Predictions of a model fitted to DFT for known or invented materials (not calculations).

ML-r2SCAN with HSE06's shift predicts that amorphous Sc54Ge34Zn12 oxide (remark: a learned potential made the glass; this method failed a lab check) has a real part of the refractive index at 633 nm of 1.97.